Estimated by a model fitted to DFT

estimated r2SCAN+rVV10 predicts that Fm-3m Pd(100) on Fm-3m ThN(100) has an interfacial work of separation of 3.77 J/m^2.
estimated r2SCAN+rVV10 gives C2/m TaAs2(10-1) on Pmmn TaNi3(100) an interfacial work of separation of 2.77 J/m^2.
estimated r2SCAN+rVV10 gives Sn(100) on an orthorhombic perovskite-type CaTiO3(100) substrate (remark: this method failed a lab check: a work of adhesion's change between two substrates) an interfacial work of separation of 0.57 J/m^2.
estimated r2SCAN+rVV10 gives WC-type ZrTe(11-20) covered by L12 NbIr3(100) an interfacial work of separation of 3.39 J/m^2.
estimated r2SCAN+rVV10 predicts that Al(001) on Pd2Si(11−21) (Fe2P structure) (remark: this method has passed no lab check, and failed one on pairs that react) has an interfacial work of separation of 2.71 J/m^2.
estimated r2SCAN+rVV10 gives orthorhombic V2C(110) covered by TaN(10-10) (P-6m2) an interfacial work of separation of 3.64 J/m^2.
estimated r2SCAN+rVV10 gives monoclinic Cu2GeSe3(010) covered by hexagonal AuSn(10-11) (remark: this method failed a lab check: work of separation) an interfacial work of separation of 0.96 J/m^2.
estimated r2SCAN+rVV10 gives cubic Li3Sb(100) covered by cubic AuZn(100) (remark: this method failed a lab check: work of separation) an interfacial work of separation of 1.65 J/m^2.
estimated r2SCAN+rVV10 predicts that cubic Ba2MgWO6(100) covered by cubic SrHg(110) (remark: this method failed a lab check: work of separation) has an interfacial work of separation of 1.54 J/m^2.
estimated r2SCAN+rVV10 predicts that rhombohedral AlF3(10-14) covered by rhombohedral KYS2(10-14) has an interfacial work of separation of 0.72 J/m^2.
estimated r2SCAN+rVV10 gives tetragonal Hf3Si2(100) covered by orthorhombic Y4C5(110) an interfacial work of separation of 3.34 J/m^2.
estimated r2SCAN+rVV10 gives Cu(111) on a scheelite-type LiYF4(101) substrate (remark: this method failed a lab check: a work of adhesion's change between two substrates) an interfacial work of separation of 0.43 J/m^2.
estimated r2SCAN+rVV10 predicts that P-3m1 PdTe2(0001) on P63/mmc Tl(10-11) has an interfacial work of separation of 0.87 J/m^2.
estimated r2SCAN+rVV10 gives tetragonal WSi2(110) covered by tetragonal CoSn2(110) an interfacial work of separation of 2.26 J/m^2.
estimated r2SCAN+rVV10 gives orthorhombic AlGaN2(010) [wurtzite (10-10)] covered by monoclinic LaNbO4(110) an interfacial work of separation of 1.32 J/m^2.
estimated r2SCAN+rVV10 predicts that Pm-3m SrMg(100) on R32 Ni3Se2(10-11) has an interfacial work of separation of 2.07 J/m^2.
estimated r2SCAN+rVV10 gives orthorhombic MgGeN2(010) covered by orthorhombic NaAlF4(010) an interfacial work of separation of 0.59 J/m^2.
estimated r2SCAN+rVV10 gives fcc Cu(111) covered by tetragonal Nb3B2(110) an interfacial work of separation of 3.64 J/m^2.
estimated r2SCAN+rVV10 gives Pnma LaYO3(001) on P42/nmc ZrO2(100) an interfacial work of separation of 1.82 J/m^2.
estimated r2SCAN+rVV10 gives R32 Ni3S2(21-31) on I4/mcm Ta2Si(101) an interfacial work of separation of 2.96 J/m^2.
estimated r2SCAN+rVV10 gives C15 LuIr2(110) covered by MAX-phase Ti2GaN(0001) an interfacial work of separation of 5.28 J/m^2.
estimated r2SCAN+rVV10 predicts that Pb(001) on CoSi(110) (FeSi structure) (remark: this method has passed no lab check, and failed one on pairs that react) has an interfacial work of separation of 1.25 J/m^2.
estimated r2SCAN+rVV10 predicts that TiAl(101) on an olivine-type BeAl2O4(100) substrate (remark: this method failed a lab check: a work of adhesion's change between two substrates) has an interfacial work of separation of 1.86 J/m^2.
estimated r2SCAN+rVV10 predicts that P-6m2 NbN(10-11) on P4/mmm CuAu(001) has an interfacial work of separation of 3.28 J/m^2.
estimated r2SCAN+rVV10 gives tetragonal Co2B(101) covered by trigonal HfTe2(0001) an interfacial work of separation of 1.02 J/m^2.
estimated r2SCAN+rVV10 gives cubic Ge(100) covered by hexagonal VP(10-10) (remark: this method failed a lab check: work of separation) an interfacial work of separation of 1.76 J/m^2.
estimated r2SCAN+rVV10 gives P63/mmc NiSb(0001) on F-43m ZnS(110) (remark: this method failed a lab check: work of separation) an interfacial work of separation of 1.46 J/m^2.
estimated r2SCAN+rVV10 predicts that cubic AlAs(110) covered by tetragonal SrAu2O4(110) has an interfacial work of separation of 2.52 J/m^2.
estimated r2SCAN+rVV10 gives hexagonal MoTe2(0001) covered by cubic Nb3Sn(110) (remark: this method failed a lab check: work of separation) an interfacial work of separation of 1.39 J/m^2.
estimated r2SCAN+rVV10 predicts that rhombohedral LaAlO3(01-12) covered by cubic MgS(100) has an interfacial work of separation of 1.13 J/m^2.
estimated r2SCAN+rVV10 gives trigonal MgBr2(0001) covered by tetragonal Bi2O2Se(112) an interfacial work of separation of 0.25 J/m^2.
estimated r2SCAN+rVV10 gives R-3m B(01-12) on R-3m BaTiF6(01-12) an interfacial work of separation of 1.42 J/m^2.